Machine-learning estimates, not calculations

## monoclinic hafnium(IV) oxide (P21/c), N atom occupying an O lattice site adjacent to a P atom occupying a Hf lattice site
estimated hybrid DFT (HSE06) results
remark: shallow levels aren't counted
(+5/+4) level relative to the valence band maximum: 0.7 eV